According to ML-r2SCAN+rVV10, the Ga₂Sc₅Hf₂N₆ (0001) surface (space group P6₃/mmc) has a γ_surf of 1.4 J/m2.

At the ML-DFT-PBEsol level, the La₄PdIn₃ (1 0 2) surface (space group I4̄2m) shows a γ_surf of 0.9 J/m2.

According to ML-DFT-r2SCAN, the Fe₃CP (1 3 0) surface (space group Cmcm) has a γ_surf of 1.2 J/m2.

At the ML-DFT-r2SCAN level, the Ti₂TaC₂ (112̄3) surface (space group R3̄m) shows a γ_surf of 2.1 J/m2.

At the ML-DFT-r2SCAN level, the (210) surface of Tb4Y2Cd3S12 (space group Fd-3m) shows a γ_surf of 0.8 J/m2.

According to ML-DFT-r2SCAN, the Ca₂SnAu₃ (0001) surface (space group R3̄m) has a γ_surf of 0.8 J/m2.

According to ML-DFT-r2SCAN, the Dy₆In₂C (3 3 1) surface (space group Fm3̄m) has a γ_surf of 1.2 J/m2.

At the ML-DFT-r2SCAN level, the AlSiO₃ (1 1 1̄) surface (space group C2/c) shows a γ_surf of 1.2 J/m2.

At the ML-r2SCAN+rVV10 level, the Ag₂CdSiTe₄ (1 0 2) surface (space group I4̄) shows a γ_surf of 0.4 J/m2.

At the ML-DFT-PBEsol level, the Mg₁₈Fe₂Ni₄Sn₃ (1 3 0) surface (space group I4) shows a γ_surf of 1.0 J/m2.

At the ML-DFT-r2SCAN level, the (210) surface of Rh3Ta (space group Pm-3m) shows a γ_surf of 2.9 J/m2.

At the ML-DFT-r2SCAN level, the Hf₂TaSi₂ (3 1 0) surface (space group P4/mbm) shows a γ_surf of 2.5 J/m2.